# Values estimated by a neural network for materials that may not exist (not calculations)

Formula & Method & Remark & Energy of formation [eV atom⁻¹] \\
\hline
amorphous Ge29As22Si10Se39 & ML-r²SCAN+rVV10 & a learned potential made the glass & -0.11 \\
S-Si-Se glass (28 at.% Si and 11 at.% Se, balance S) & ML-r²SCAN+rVV10 & a learned potential made the glass & -0.51 \\
S-Se-Ge glass (38 at.% Se and 5 at.% Ge, balance S) & ML-r²SCAN+rVV10 & a learned potential made the glass & 0.05 \\
SiC$_{0.214}$N$_{1.167}$ glass (density 3.084 g/cm³) & ML-r²SCAN+rVV10 & a learned potential made the glass & -0.86 \\
amorphous As21Te38Se41 & ML-r²SCAN+rVV10 & a learned potential made the glass & 0.05 \\
amorphous Ta70Hf17Zr13 oxide & ML-r²SCAN+rVV10 & a learned potential made the glass & -3.21 \\
germanium hafnium lead oxide glass (Ge$_{0.71}$Hf$_{0.17}$Pb$_{0.12}$O$_{1.88}$) & ML-r²SCAN+rVV10 & a learned potential made the glass & -2.06 \\
ZnAlON glass (44.4 at.% Zn, 6.6 at.% Al, 38.2 at.% O and 10.8 at.% N) & ML-r²SCAN+rVV10 & a learned potential made the glass & -1.48 \\
amorphous Ge11Se46As43 & ML-r²SCAN+rVV10 & a learned potential made the glass & -0.05 \\
glassy Ca-Ti-B (23 at.% Ti and 6 at.% B, balance Ca) & ML-r2SCAN & a learned potential made the glass & 0.15 \\
glassy Ta-Co-Y-Fe (37 at.% Co, 13 at.% Y and 12 at.% Fe, balance Ta) & ML-r2SCAN & a learned potential made the glass & 0.10 \\
SiC$_{0.306}$N$_{0.306}$ glass (density 2.381 g/cm³) & ML-r²SCAN+rVV10 & a learned potential made the glass & -0.08 \\
amorphous Hf42Mg33Nb17Si8 oxide & ML-r²SCAN+rVV10 & a learned potential made the glass & -3.30 \\
germanium bismuth titanium oxide glass (Ge$_{0.52}$Bi$_{0.32}$Ti$_{0.16}$O$_{1.84}$) & ML-r²SCAN+rVV10 & a learned potential made the glass & -1.87 \\
As-Te-Sb glass (21 at.% Te and 5 at.% Sb, balance As) & ML-r²SCAN+rVV10 & a learned potential made the glass & 0.13 \\
amorphous Hf90Si10 oxynitride with 27% N & ML-r²SCAN+rVV10 & a learned potential made the glass & -3.08 \\